{"formula": "tetragonal Au₂Mg₂Mo₃Ni₄Pd(0 0 1)", "sg": "P4/mmm", "xc": "ML-DFT-r2SCAN", "work function [eV]": 4.59}
{"formula": "amorphous Zn₁₉.₄Ga₁₅.₃Nb₆.₆O₅₈.₈", "xc": "ML-r2SCAN+rVV10", "remark": "a learned potential made the glass", "energy of formation [eV atom⁻¹]": -2.02}
{"formula": "I4/mmm Ba₄As₂O(001)/Ibam Ba₂ZnBi₂(110) stack", "xc": "ML-r2SCAN+rVV10 with HSE06 band edges", "valence band offset E_v(film) − E_v(substrate) [eV]": -1.12}
{"formula": "orthorhombic B₂BeLi₂O₅", "sg": "Pbam", "xc": "ML-DFT-r2SCAN", "m_h [m_e]": 4.3}
{"formula": "Co2Cu3Ni15Sb5Se8", "sg": "R3m", "xc": "ML-r2SCAN+D4", "incompressibility [GPa]": 105}
{"formula": "cubic rubidium thallium fluoride Rb₃TlF₄", "sg": "Pm3̄m", "xc": "ML-DFT-HSE06", "predicted band-gap energy [eV]": 4.69}
{"formula": "monoclinic Ga₁₂O₂₅Sr₆", "sg": "C2", "xc": "ML-DFT-HSE06", "predicted band-gap energy [eV]": 4.48}
{"formula": "monoclinic magnesium cadmium palladium oxide Mg₈Cd₇PdO₁₆(1 3 0)", "sg": "C2/m", "xc": "ML-DFT-PBEsol", "surface energy [J/m^2]": 0.80}
{"formula": "1L Bi₂Se₃/Ir(100) interface", "xc": "ML-r2SCAN+rVV10 with HSE06 band edges", "remark": "this method failed a lab check", "electron injection barrier [eV]": -0.50}
{"formula": "amorphous Si₂₄.₃B₈.₁Al₂.₈O₆₄.₉", "xc": "ML-r2SCAN+rVV10", "remark": "a learned potential made the glass", "modulus of elasticity in tension [GPa]": 56}
{"formula": "amorphous aluminum-tin-selenium (35 at.% Al, 16 at.% Sn and 49 at.% Se)", "xc": "ML-r2SCAN+rVV10", "remark": "a learned potential made the glass", "energy of formation [eV atom⁻¹]": -0.77}
{"formula": "titanium-zirconium glass (79 at.% Ti and 21 at.% Zr)", "xc": "ML-DFT-r2SCAN", "remark": "a learned potential made the glass", "mass per unit volume [g/cc]": 5.11}
{"formula": "Al2Ti2SnSi2O13", "sg": "P312", "case": "(2-1-12) surface", "xc": "ML-DFT-r2SCAN", "surface energy [J/m^2]": 1.30}
{"formula": "monoclinic HIO₄Zn", "sg": "Cc", "xc": "ML-r2SCAN+rVV10", "m_h [m_e]": 3.9}
{"formula": "amorphous Si₂₉.₃Ca₇.₃O₅₈.₃N₅.₁", "xc": "ML-r2SCAN+rVV10", "remark": "a learned potential made the glass", "energy of formation [eV atom⁻¹]": -2.87}
{"formula": "tetragonal sodium lithium uranium oxide Na₂LiUO₄(1 1 0)", "sg": "I4/mmm", "xc": "an ML model of the study of adsorption in HSE06+D4 (starting from r2SCAN's structures)", "ΔE_H* (HSE06+D4) [eV]": -0.08}
{"formula": "AlHfBO5", "sg": "P4/nmm", "xc": "ML-DFT-r2SCAN", "isotropic average of the lattice thermal conductivity tensor at 300 K without isotopic disorder (phonon Boltzmann equation, r2SCAN meta-GGA) [W m-1 K-1]": 11.1}
{"formula": "Sb(0001) coating on Sn-terminated Zr₂SnC(0001) (211 MAX structure)", "xc": "ML-r2SCAN+rVV10", "remark": "this method failed a lab check", "work of interfacial separation per unit area [J/m^2]": 0.79}
{"formula": "amorphous Si₂₂.₃Mg₇.₃Ta₅.₂O₆₅.₁", "xc": "ML-DFT-HSE06", "remark": "a learned potential made the glass", "predicted bandgap with tail states [eV]": 5.13}
{"formula": "monoclinic AlLiO₈Te₃", "sg": "P2", "xc": "ML-DFT-HSE06", "formation enthalpy [eV atom⁻¹]": -1.54}
{"formula": "Pm3̄m ScAl₃(110)/Cmc2₁ Bi₂GeO₅(100) contact", "xc": "ML-r2SCAN+rVV10 with HSE06 band edges", "remark": "this method failed a lab check", "electron injection barrier [eV]": 0.69}
{"formula": "tetragonal nickel copper germanide Ni₃CuGe₆", "sg": "I4/mmm", "xc": "ML-r2SCAN, quasi-harmonic to first order", "direction-averaged linear expansion coefficient α_L(300 K) computed with the r2SCAN functional [×10⁻⁶ K⁻¹]": 17.3}
{"formula": "cubic ordered MgTe₀.₇₅Se₀.₂₅", "sg": "P4̄3m", "case": "migration of the selenium interstitial, path: the easiest", "xc": "ML-r2SCAN+rVV10 on a learned potential's paths", "migration barrier [eV]": 0.60}
{"formula": "trigonal ordered Mg₀.₅Zn₀.₅Be₂N₂", "sg": "P3̄m1", "xc": "ML-DFT-r2SCAN", "m_h [m_e]": 1.16}